Machine-learning estimates, not calculations

At the ML-estimated r2SCAN+rVV10 level, a film of cubic YIr$_2$(111) on cubic HfW$_2$(111) shows an interfacial work of separation of 6.45 J/m2.
According to ML-estimated r2SCAN+rVV10, Fm-3m LaH2(111) on Fm-3m HfO2(111) (remark: this method failed a lab check: work of separation) has an interfacial work of separation of 1.05 J/m2.
At the ML-estimated r2SCAN+rVV10 level, a film of bcc Nb(100) on face-centered cubic Ag(111) shows an interfacial work of separation of 2.65 J/m2.
According to ML-estimated r2SCAN+rVV10, P6322 Ni3N(0001) on P63/mcm Sc5Ge3(0001) has an interfacial work of separation of 3.94 J/m2.
At the ML-estimated r2SCAN+rVV10 level, a film of orthorhombic HfSi$_2$(021) on cubic TmMg(110) shows an interfacial work of separation of 2.96 J/m2.
According to ML-estimated r2SCAN+rVV10, Fm-3m HoS(100) on Fm-3m K2S(111) (remark: this method failed a lab check: work of separation) has an interfacial work of separation of 0.34 J/m2.
At the ML-estimated r2SCAN+rVV10 level, Pm-3m YPt3(100) on Fm-3m Ba2MgWO6(100) (remark: this method failed a lab check: work of separation) shows an interfacial work of separation of 2.61 J/m2.
According to ML-estimated r2SCAN+rVV10, Ni(001) on OsO$_2$(110) (remark: this method has passed no lab check, and failed one on pairs that react) has an interfacial work of separation of 2.85 J/m2.